Estimates, from a fitted model

BaLuCuO3 is characterized by a room-temperature ML-estimated hardness H of 5.0 GPa.